A fitted model's guesses for real and hypothetical materials (not calculations).

ML-r2SCAN meta-GGA run on orthorhombic Zr2BaTeO8 (Cmmm) finished: hole mass (along c) = 2.71 m_e
ML-r²SCAN+rVV10 run on rhombohedral RuCsBr6 (R-3m) finished: hole mass (along c) = 2.68 m_e
ML-r2SCAN meta-GGA run on tetragonal MgNdAsO (P4/nmm) finished: hole mass (along c) = 2.48 m_e
ML-r²SCAN+rVV10 run on Cs3NaSe2 (Ibam) finished: hole mass (along c) = 2.10 m_e
ML-r²SCAN+rVV10 run on tetragonal PdCs3Br5 (P4/mbm) finished: hole mass (along c) = 8.1 m_e
ML-r2SCAN meta-GGA run on triclinic barium gadolinium niobate (P1) finished: hole mass (along c) = 2.94 m_e
ML-r²SCAN+rVV10 run on Fr2Rb2As2Br5Cl5 (Pnma) finished: hole mass (along c) = 2.25 m_e
ML-r²SCAN+rVV10 run on triclinic C22H27Cl2NSn (P-1) finished: hole mass (along c) = 6.6 m_e
ML-r²SCAN+rVV10 run on monoclinic Ga2CdHoNaS6 (P21) finished: hole mass (along c) = 2.52 m_e
ML-r2SCAN meta-GGA run on monoclinic Ta2Sm4Na2K2O13 (C2/c) finished: hole mass (along c) = 7.8 m_e
ML-r²SCAN+rVV10 run on BaCaSeO (P-1) finished: hole mass (along c) = 1.69 m_e
ML-r²SCAN+rVV10 run on C12H22Cl4O2 (P1) finished: hole mass (along c) = 6.9 m_e
ML-r²SCAN+rVV10 run on monoclinic RhK4RbSb2 (C2/c) finished: hole mass (along c) = 3.4 m_e
ML-r2SCAN meta-GGA run on Cu2ScAlSe4 (I-42m) finished: hole mass (along c) = 2.40 m_e
ML-r2SCAN meta-GGA run on tetragonal GaVH2O4 (P42/nmc) finished: hole mass (along c) = 20.2 m_e
ML-r2SCAN meta-GGA run on rhombohedral RuCaLa2O6 (R-3) finished: hole mass (along c) = 4.9 m_e